Estimates from a network trained on simulations for possibly hypothetical materials (not first-principles results)

At the ML-r2SCAN with HSE06 band edges level, Zr on Pr's site in Na3Pr(BO3)2 (P21/c) (remark: further charges may be stable; 4f levels left out) shows a charge-state transition level (0/-) referenced to the VBM of 5.45 eV.
At the ML-DD-RSH-CAM level, Br on Se's site in BaB2Se6 (Cmce) (remark: further charges may be stable) shows a charge-state transition level (0/-) referenced to the VBM of 1.46 eV.
According to ML-r2SCAN with HSE06 band edges, W_Sb in Li4Ta3SbS6O6 (P2_1/m, No. 11) (remark: further charges may be stable) has a charge-state transition level (0/-) referenced to the VBM of 2.14 eV.
According to ML-hybrid DFT (HSE06), Br_O in AgBiO2 (R-3m, No. 166) (remark: further charges may be stable) has a charge-state transition level (0/-) referenced to the VBM of 1.91 eV.
According to ML-r2SCAN with HSE06 band edges, Ni_Ge in TiPtGe (F-43m, No. 216) (remark: further charges may be stable) has a charge-state transition level (0/-) referenced to the VBM of 0.58 eV.
According to ML-hybrid DFT (HSE06), Lu on the Sb site in LuO4Sb (C2/c) (remark: further charges may be stable) has a charge-state transition level (0/-) referenced to the VBM of 0.96 eV.
At the ML-r2SCAN+rVV10 with HSE06 band edges level, F_Se in ZrSe3 (P2_1/m, No. 11) (remark: further charges may be stable) shows a charge-state transition level (0/-) referenced to the VBM of 0.99 eV.
At the ML-r2SCAN with HSE06 band edges level, Mn_Sc in ScVO4 (I4_1/a, No. 88) (remark: further charges may be stable) shows a charge-state transition level (0/-) referenced to the VBM of 2.16 eV.